ML-r²SCAN predicts that F in Cu at 700 K has a grain boundary segregation free energy of -0.92 eV.
ML-r2SCAN+D3 predicts that amorphous Si₅As₃₉Te₄₅S₁₁ (remark: a learned potential made the glass) has an estimated band gap (tail states excluded) of 1.17 eV.
ML-r²SCAN predicts that tetragonal Ti₂ZrAg₉ (No. 123) has a bulk elastic modulus of 113 GPa.
ML-r²SCAN gives amorphous Fe59B27Co14 (remark: a learned potential made the glass) a formation energy of -0.01 eV/atom.
ML-r2SCAN+rVV10 predicts that amorphous Ti₈₆Ge₆Se₈ (remark: a learned potential made the glass) has a ρ of 4.81 g/cm3.
ML-r2SCAN+rVV10 predicts that 1L α-In₂Se₃ (octahedral indium down) on an arsenic(011̄2) electrode has an ideal work of separation (unrelaxed) of 0.35 J/m².
ML-r2SCAN+rVV10 gives RbTbSe₂(101̄1) with a monoclinic alumina(100) overlayer (remark: this method failed a lab check) a work of separation (WoS) of 0.28 J/m².
ML-r²SCAN gives a-HfSiO₄ with a ruthenium metal gate (remark: a learned potential made the glass; this method failed a lab check) an EWF of 4.62 eV.
ML-r2SCAN+rVV10 predicts that lanthanum scandate (001) with a Nb₄N₅(100) overlayer (remark: this method failed a lab check) has a work of separation (WoS) of 2.09 J/m².
ML-r2SCAN+rVV10 gives bilayer Cr₂Se₂O₅(OH)₄ (space group 1) (remark: this method failed a lab check) a reversible work of separation per unit interface area of 0.493 J/m².
ML-r2SCAN+rVV10 gives rhombohedral ZnGa₂As₂ (No. 160) an unscreened plasma frequency of 1.38 eV.
ML-r2SCAN+rVV10 with HSE06 band edges gives a sulfur interstitial (Sᵢ) in orthorhombic PdSiS₃ (No. 21) (in the growth limit that most favours this defect) (remark: further charges may be stable) a defect formation energy at mid-gap of 1.73 eV.
ML-r2SCAN+rVV10 with HSE06 band edges predicts that I4/mcm TlInSe2(100) on P4/nmm TmOI(001) (remark: 4f levels left out) has a valence band discontinuity ΔE_v (positive if higher in TlInSe₂) of 0.96 eV.
ML-r²SCAN predicts that Ru in dilute solid solution in cubic Ta (No. 217) has an enthalpy of dissolution of the solute from its elemental form of -1.19 eV.
ML-r2SCAN+rVV10 predicts that barium calcium tungstate (001) with a tungsten carbide (101̄0) overlayer (remark: this method failed a lab check) has a work of separation (WoS) of 1.45 J/m².
ML-LDA predicts that the (001) surface of Hf4HgCd2TlN2 (C2/m) has a surface energy σ of 0.83 J/m².
ML-r2SCAN+rVV10 predicts that a tantalum(110)/Pt-ended PtCoO₂(0001) (delafossite structure) stack (remark: this method failed a lab check) has an interfacial cleavage energy of 6.59 J/m².
ML-r2SCAN with HSE06 band edges gives the titanium diantimonide/gallium antimonide (110) interface (remark: this method failed a lab check) a barrier height Φ_Bn of 0.38 eV.
ML-r²SCAN gives the α-FeSi₂/germanium(110) interface an interfacial energy of 1.57 J/m².
ML-r2SCAN+U gives the (011) surface of Y7LuV2Fe6O24 (P-1) an E_vac − E_VBM of 4.43 eV.
ML-r²SCAN predicts that orthorhombic Cs₂BaHgSiTe₅(001) surface (No. 62) has an E_vac − E_VBM of 3.96 eV.
ML-r2SCAN+rVV10 gives monoclinic U₅Te₄Se₆Br₁₀ (No. 4) an estimated bandgap energy of 0.52 eV.
ML-r²SCAN gives crystalline Hf3Be on amorphous HfO2 (remark: a learned potential made the glass; this method failed a lab check) an EWF of 3.55 eV.
ML-r2SCAN on a learned potential's paths gives sulfur vacancy hopping in monoclinic Ga₃Te₂S (No. 8) (ion charge: -2, path: the easiest) a migration energy of 1.41 eV.